Machine-learning estimates for possibly hypothetical materials (not first-principles results).

ML-r2SCAN+U gives Co2Fe3W(VO4)6 in R3 an elastic tensor component C13 of 78 GPa.
ML-r2SCAN+U gives InIrO in P-3 an elastic tensor component C13 of 96 GPa.